ML-DFT (r2SCAN) predicts that YMgAl4 in F-43m has a resistivity at 300 K of 17.5 μΩ cm.